Formula  Symmetry  Method  Result
monoclinic AgMg3Pd(PO4)3(2 2 -1) slab  C2/c, no. 15  an ML model of the study of adsorption in HSE06+D4 (starting from r2SCAN+rVV10's structures)  adsorption energy of CO by HSE06+D4 -1.18 eV
orthorhombic PdCuZn2(0 0 1) slab  Pmmn, no. 59  an ML model of the study of adsorption in HSE06 (starting from r2SCAN's structures)  adsorption energy of H by HSE06 -0.09 eV